Machine-learning estimates, not calculations

[surrogate HSE] hexagonal La₂O₃, N interstitial neighboring the vanadium interstitial (remark: shallow levels aren't counted): transition level (+2/+4) above E_v = 1.94 eV
[estimated HSE06] quartz-type GeO2, H interstitial adjacent to Co at an interstitial site (remark: shallow levels aren't counted): position of the +3/+2 level above the VBM = 1.53 eV
[ML-HSE06] monoclinic HfO2 (P21/c), substitutional Cu on the Hf site as a nearest neighbour of F on the O sublattice (remark: shallow levels aren't counted): ε(+1/0) above the valence band maximum = 0.66 eV
[estimated HSE06] c-Si, Pd on Si's site next to Te on Si's site (remark: shallow levels aren't counted): transition level above valence band (+1/0) = 0.69 eV
[ML-predicted HSE06] HfZrO4 (Pc), Na substituting for Hf paired with a Hf vacancy, an ordered alloy (remark: shallow levels aren't counted): (-5/-7) level measured from the valence band maximum = 2.6 eV
[ML-estimated HSE06] β-Ga2O3, nearest-neighbour configuration of the C_O substitutional defect and the K_i defect (remark: shallow levels aren't counted): transition level above valence band (+5/+3) = 1.87 eV
[ML-estimated HSE06] rhombohedral LaAlO3, substitutional C on the La site and Ni on the Al sublattice side by side (remark: shallow levels aren't counted): +3/+2 thermodynamic level (from VBM) = 0.25 eV
[surrogate HSE06] alpha-Al2O3, B substituting for Al and Ga substituting for O on neighbouring sites (remark: shallow levels aren't counted): -1/-2 level relative to the VBM = 6.26 eV